Surrogate-model predictions

Task: estimate the estimated HSE06 result for a complex of In at a site normally held by Hf and interstitial Ni at nearest-neighbour separation in monoclinic HfO2 (remark: shallow levels aren't counted).
Answer: thermodynamic +2/+1 level above the valence band 1.36 eV